Predictions of a model fitted to DFT for possibly hypothetical materials:

Task: estimate the ML-hybrid DFT (HSE06) result for Ca3PAs in Pm-3m.
Answer: high-frequency dielectric constant 8.1

Task: estimate the ML-hybrid DFT (HSE06) result for Zn3CdHg4Te8 in I-42d.
Answer: high-frequency dielectric constant 9.2

Task: estimate the ML-HSEsol result for Li3NbSe4 in I-43m.
Answer: high-frequency dielectric constant 7.68

Task: estimate the ML-hybrid DFT (HSE06) result for Ba<sub>2</sub>O<sub>6</sub>ScTa in Fm-3m.
Answer: high-frequency dielectric constant 4.28

Q: What does ML-r2SCAN+U and HSE06 give for NaCFeWO6 in P21?
A: The high-frequency dielectric constant is 3.79.

Task: estimate the ML-hybrid DFT (HSE06) result for MgNiO<sub>12</sub>P<sub>4</sub> in P3<sub>1</sub>21.
Answer: high-frequency dielectric constant 2.55

Q: What does ML-DFT (r2SCAN) give for Ge<sub>11</sub>H<sub>16</sub>C<sub>33</sub>F<sub>16</sub> in I-4m2?
A: The high-frequency dielectric constant is 3.53.

Q: What does ML-DFT (r2SCAN) give for La<sub>10</sub>Mo<sub>3</sub>O<sub>24</sub> in C2?
A: The ion-clamped dielectric constant (r²SCAN) is 4.43.

Task: estimate the ML-DFT (r2SCAN) result for O<sub>4</sub>TeTi in Pmm2.
Answer: high-frequency dielectric constant 5.52

Task: estimate the ML-DFT (r2SCAN) result for CaMn<sub>2</sub>O<sub>12</sub>SrTe<sub>2</sub> in P312.
Answer: high-frequency dielectric constant 3.99

Q: What does ML-DFT (r2SCAN) give for AuK<sub>3</sub>Se<sub>3</sub> in P2<sub>1</sub>3?
A: The ion-clamped dielectric constant (r²SCAN) is 4.68.

Q: What does ML-hybrid DFT (HSE06) give for Bi<sub>2</sub>O<sub>12</sub>Sn<sub>3</sub>Y<sub>2</sub> in Fmm2?
A: The high-frequency dielectric constant is 4.50.

Q: What does ML-DFT (r2SCAN) give for AgCl<sub>6</sub>Fr<sub>2</sub>In in Fm-3m?
A: The ion-clamped dielectric constant (r²SCAN) is 3.54.

Task: estimate the ML-DFT (r2SCAN) result for CdK<sub>2</sub>Te<sub>4</sub>Zr in P2/c.
Answer: ion-clamped dielectric constant (r²SCAN) 8.0

Q: What does ML-DFT (r2SCAN) give for HgLi<sub>2</sub>Se<sub>4</sub>Sn in I-4?
A: The ion-clamped dielectric constant (r²SCAN) is 6.16.

Q: What does ML-r2SCAN and r2SCAN+rVV10 give for TmOBr in P4/nmm?
A: The high-frequency dielectric constant is 4.04.

Q: What does ML-r2SCAN and r2SCAN+rVV10 give for Cu2MoO5 in P-1?
A: The high-frequency dielectric constant is 5.43.

Q: What does ML-hybrid DFT (HSE06) give for CaO<sub>12</sub>Pt<sub>2</sub>Ra<sub>7</sub> in R32?
A: The high-frequency dielectric constant is 4.27.

Task: estimate the ML-DFT (r2SCAN) result for LiBi3N4 in Pbca.
Answer: high-frequency dielectric constant 9.5

Task: estimate the ML-HSE06, on the structure from r2SCAN+U result for MgO<sub>3</sub>Pb in P1.
Answer: high-frequency dielectric constant (HSE06) 4.55

Task: estimate the ML-DFT (r2SCAN) result for As<sub>2</sub>CsGeNaO<sub>8</sub> in P-1.
Answer: ion-clamped dielectric constant (r²SCAN) 2.72

Q: What does ML-DFT (r2SCAN) give for AgBaGdS<sub>3</sub> in Cmcm?
A: The high-frequency dielectric constant is 5.94.

Task: estimate the ML-DFT (r2SCAN) result for spinel CdO<sub>4</sub>Rh<sub>2</sub>.
Answer: ion-clamped dielectric constant (r²SCAN) 7.33

Task: estimate the ML-DFT (r2SCAN) result for AsCdDyO in P3m1.
Answer: ion-clamped dielectric constant (r²SCAN) 9.0